| Compound | Functional | Remark | Formation energy [eV/atom] |
|---|---|---|---|
| Si0.69Sr0.2Ta0.06Ti0.05Ox glass | ML-DFT (r2SCAN) | a learned potential made the glass | -3.03 |